Estimates, from a fitted model

Columns: ML-estimated static dielectric constant; ML-estimated band gap E_g [electron-volts]; ML-estimated volume per atom [Å^3]
Sr4La3ErO10: 24.2 5.1 16.70
Si0.9Ge0.1P3RuO11 (space group R-3c): 5.6 2.5 12.11
YbSmO3: 21.9 4.2 13.90
tetragonal CrO5Sr3 (space group No. 140): 14.4 2.1 14.71
Ba3Bi2CoS9: 20.6 1.0 26.1
Sr4Mg5P10Sn3: 15.6 1.2 23.9
MgZrNb1.92Ir0.08O8: 25.4 3.7 11.41
YbTiPO6: 16.2 3.6 11.58
Ta2Al3GaO11: 12.7 4.9 10.55
BaLi6ZnO5: 11.2 5.2 10.78
NiWS4: 14.5 0.8 17.47
CaVH3S5 (space group Pbcn): 10.5 1.9 18.39
ScMn2VO6 (space group R3): 17.9 1.9 11.48
Na3LiMoO5: 9.7 3.4 12.06
orthorhombic KAsCSe (space group No. 57): 8.6 2.6 26.4
SrBiBS4: 20.9 2.2 23.2